At the ML-HSE06+D3 level, CdI2 in I41/acd shows an estimated electronic band gap of 3.33 eV.